Surrogate-model predictions

Q: What does estimated HSE06 give for Ta on the Hf sublattice directly beside Cd occupying one Hf site in monoclinic HfO2?
A: The binding energy of the complex formed via Cd_Hf(0) + Ta_Hf(+1) → Cd_Hf–Ta_Hf(+1) is 0.19 eV.